a-Si0.6Mg0.4O1.6 on top of tungsten diselenide monolayer was studied in ML-r²SCAN with hybrid band edges (remark: a learned potential made the glass; this method failed a lab check), where its ΔEc (Si0.6Mg0.4O1.6 minus WSe2) equals 2.14 eV.
Within ML-r²SCAN with hybrid band edges, a-Ge0.6Si0.4O2 on top of molybdenum diselenide monolayer (remark: a learned potential made the glass; this method failed a lab check) is found to have a ΔEc (Ge0.6Si0.4O2 minus MoSe2) of 1.10 eV.
Within ML-r²SCAN with hybrid band edges, amorphous Be0.7Al0.3O1.15 on InGaAs2 (remark: a learned potential made the glass; this method failed a lab check) is found to have a ΔEc (Be0.7Al0.3O1.15 minus InGaAs2) of 3.77 eV.
a-Y0.6Ga0.4O1.5 on top of gallium nitride was studied in ML-r²SCAN with hybrid band edges (remark: a learned potential made the glass; this method failed a lab check), where its ΔEc (Y0.6Ga0.4O1.5 minus GaN) equals 1.08 eV.
Within ML-r²SCAN with hybrid band edges, a-Dy0.9Ta0.1O1.6 on top of 4H-SiC (remark: a learned potential made the glass; this method failed a lab check; 4f levels left out) is found to have a ΔEc (Dy0.9Ta0.1O1.6 minus 4H-SiC) of -0.01 eV.
Within ML-r²SCAN with hybrid band edges, a-Al0.5Ga0.5O0.91N0.39 on top of molybdenum diselenide monolayer (remark: a learned potential made the glass; this method failed a lab check) is found to have a ΔEc (Al0.5Ga0.5O0.91N0.39 minus MoSe2) of 0.60 eV.
Within ML-r²SCAN with hybrid band edges, a-B2Si2O7 on top of AlGaAs2 (remark: a learned potential made the glass; this method failed a lab check) is found to have a ΔEc (B2Si2O7 minus AlGaAs2) of 3.30 eV.
a-Hf0.6Nd0.4O1.8 on top of silicon was studied in ML-r²SCAN with hybrid band edges (remark: a learned potential made the glass; this method failed a lab check; 4f levels left out), where its ΔEc (Hf0.6Nd0.4O1.8 minus Si) equals 1.69 eV.
a-Sc2Zr2O7 on top of indium phosphide was studied in ML-r²SCAN with hybrid band edges (remark: a learned potential made the glass; this method failed a lab check), where its ΔEc (Sc2Zr2O7 minus InP) equals 2.33 eV.
Within ML-r²SCAN with hybrid band edges, a-B0.8Ta0.2O1.7 on top of silicon (remark: a learned potential made the glass; this method failed a lab check) is found to have a ΔEc (B0.8Ta0.2O1.7 minus Si) of 1.66 eV.
Within ML-r²SCAN with hybrid band edges, amorphous Ga0.6Er0.4O1.09N0.27 on GaN (remark: a learned potential made the glass; this method failed a lab check; 4f levels left out) is found to have a ΔEc (Ga0.6Er0.4O1.09N0.27 minus GaN) of 0.66 eV.
a-Mg0.5Ti0.5O1.09N0.27 on top of InGaAs2 was studied in ML-r²SCAN with hybrid band edges (remark: a learned potential made the glass; this method failed a lab check), where its ΔEc (Mg0.5Ti0.5O1.09N0.27 minus InGaAs2) equals 1.77 eV.